At 300 K, tetragonal MnNi2Ge2O7 (P-42_1m, no. 113) has an ML-estimated band-gap energy of 2.4 electronvolts. At 300 K, Na2.95Tl0.05MoClO4 has an ML-estimated band-gap energy of 4.5 electronvolts. At 300 K, LiNb0.29Ta0.71O3 has an ML-estimated band-gap energy of 4.3 electronvolts. At 300 K, GeSnTa2Te5 has an ML-estimated band-gap energy of 0.06 electronvolts.